Surrogate-model predictions

Within estimated r²SCAN+rVV10, Pm-3m BaMoO3(100) on Pnma Ir2Si(001) is found to have a work of separation of 2.07 J m-2.
Pm-3m ScPt3 (111) on a P6/mmm TaB2 (0001) substrate was studied in estimated r²SCAN+rVV10, where its work of separation equals 4.87 J m-2.
Within estimated r²SCAN+rVV10, P63/mmc Sr (10-11) on a P4/nmm PaAs2 (001) substrate is found to have a work of separation of 1.39 J m-2.
P42/mnm MgH2(101) on I41/amd TaBO4(110) was studied in estimated r²SCAN+rVV10, where its work of separation equals 2.11 J m-2.
Within estimated r²SCAN+rVV10, Pm-3m TbMg (100) on a Fm-3m NaCl (100) substrate (remark: this method failed a lab check: work of separation) is found to have a work of separation of 0.85 J m-2.
Within estimated r²SCAN+rVV10, Cmcm YGe (010) on a P42/mnm IrO2 (100) substrate is found to have a work of separation of 4.2 J m-2.
Pm-3m SmRh(111) on P6222 NbSi2(0001) was studied in estimated r²SCAN+rVV10, where its work of separation equals 3.82 J m-2.
Within estimated r²SCAN+rVV10, P2/c ScTaO4 (010) on a Pna21 MgSiN2 (010) substrate is found to have a work of separation of 2.43 J m-2.
P-3m1 Ni2In3 (10-10) on a P21 HfZrO4 (10-2) [ferroelectric hafnia (210)] substrate was studied in estimated r²SCAN+rVV10 (remark: this method failed a lab check: work of separation), where its work of separation equals 1.17 J m-2.
Within estimated r²SCAN+rVV10, Pm-3m MgPd (111) on a Fddd TiGe2 (111) substrate is found to have a work of separation of 2.74 J m-2.
Within estimated r²SCAN+rVV10, Fd-3m HfMo2 (111) on a P63/mmc Ti2AlC (0001) substrate is found to have a work of separation of 5.47 J m-2.
Pmmn Cu3Ge (001) on a P6/mmm LaZn5 (10-10) substrate was studied in estimated r²SCAN+rVV10, where its work of separation equals 2.93 J m-2.
Within estimated r²SCAN+rVV10, Fm-3m ZrB12(100) on Fd-3m LaRu2(100) is found to have a work of separation of 3.94 J m-2.
Fm-3m KH (100) on a R-3m RbHoS2 (11-20) substrate was studied in estimated r²SCAN+rVV10, where its work of separation equals 0.38 J m-2.
Within estimated r²SCAN+rVV10, P4/mmm FePd (001) on a P-3c1 Mg4Nb2O9 (0001) substrate (remark: this method failed a lab check: work of separation) is found to have a work of separation of 1.51 J m-2.
Pm-3m RuAl(110) on P63/mmc Zr2InN(0001) was studied in estimated r²SCAN+rVV10, where its work of separation equals 4.77 J m-2.